Surrogate-model predictions for known or invented materials

Within ML-DFT-HSE06, MgGeSn2 (I-42d, no. 122) is found to have a predicted band gap of 0.16 eV.
Tl3AgMo2O8 (P-3m1) was studied in ML-DFT-HSE06, where its predicted band gap equals 4.22 eV.
Within ML-DFT-HSE06, HgNiGe2O6 (R-3c, no. 167) is found to have a predicted band gap of 2.51 eV.
RhSCl (F-43m) was studied in ML-DFT-HSE06, where its predicted band gap equals 2.25 eV.
Na4BiPI2 (P2/m) was studied in ML-DFT-HSE06, where its predicted band gap equals 0.83 eV.
PbGa2O4 (Ama2, no. 40) was studied in ML-DFT-HSE06, where its predicted band gap equals 4.89 eV.
Within ML-HSE06+D3, CdGa2Se2 (P-3m1, no. 164) is found to have a predicted band gap of 0.09 eV.
Within ML-GW (G0W0 from r2SCAN), Ca2Ti3O8 (R-3m, no. 166) is found to have a predicted band gap of 4.63 eV.